{"compound": "PbTiO3/CaZrO3 on a (001) LSAT substrate", "method": "an ML model of a dielectric-dependent hybrid+SOC", "remark": "this method failed a lab check", "conduction band offset ΔEc (positive if lower in PbTiO3) [eV]": 2.36}